None of the values below was calculated or measured; each is a machine-learned estimate of what the named method would yield. Some random noise has been added.

Based on ML-HSE, the pair binding energy (neutral defects, positive means attraction) for a complex of a Zn atom occupying a B lattice site and interstitial C in zincblende BAs is estimated at about 0.82 eV.
The short answer is that the ML-HSE E_bind (energy released on pairing) for neutral defects for the vacancy–Mn complex (Vac_O–Mn_i) in tetragonal SrTiO3 is 1.6 eV.
Going by ML-HSE, the Eb (positive = bound) for neutral pair from neutral constituents for a nearest-neighbor Cu_{i}–P_{O} pair in anatase TiO2 (#141) should be 2.3 eV.
The short answer is that the ML-HSE E$_b$ for neutral pair from neutral constituents (positive means attraction) for a selenium vacancy next to bismuth substituting for selenium ($\mathrm{V_{Se}}$–$\mathrm{Bi_{Se}}$) in 2H-WSe$_2$ is 0.40 eV.
In the ML-HSE description of a Cu-site vacancy next to Mn at an interstitial site (V_Cu–Mn_i) in cuprite (cuprous oxide), the binding energy (positive if they attract) (between neutral defects) is 3.2 eV.
The short answer is that the ML-HSE pair binding energy (neutral defects, energy released on pairing) for S on O's site next to interstitial Ta in rutile GeO2 (P42/mnm) is 0.39 eV.
According to ML-HSE, the binding energy of the complex (neutral pair from neutral constituents, positive = bound) for the (O_{N} + La_{Si}) complex in beta-silicon nitride equals 5.34 eV.
We report the ML-HSE pair binding energy for neutral defects (> 0 is attractive) for a Ta–W defect pair (Ta_Ga–W_i) in GaN as 1.0 eV.
For the binding energy Eb (energy cost of separating the pair) for neutral pair from neutral constituents for the vacancy-S pair (V_O–S_O) in alpha-aluminum(III) oxide, the ML-HSE value is about -0.02 eV.
In this work, the binding energy for neutral defects (positive means attraction) for O-site Br paired with the Zn interstitial in zircon-type HfSiO₄ at the ML-HSE level is -1.00 eV.
Within the ML-HSE approximation, the binding energy (positive = bound) for neutral defects for a pair made of the vanadium interstitial and the Ti interstitial in theta-Al₂O₃ takes the value 1.8 eV.
The ML-HSE binding energy of the complex (neutral pair from neutral constituents, isolated defects minus complex) for Au on the Hf site complexed with an O vacancy in hafnia (Pca2₁, no. 29) is about 5.44 eV.
Going by ML-HSE, the binding energy E_b (positive = bound) for neutral pair from neutral constituents for a chlorine–carbon defect pair (Clᵢ–C_{O}) in α-quartz GeO₂ (P3₁21) should be 3.8 eV.
The ML-HSE number for the pair binding energy (neutral defects, isolated defects minus complex) of a complex of a vacancy on the Zn sublattice and the Nb interstitial in ZnSe is 4.7 eV.
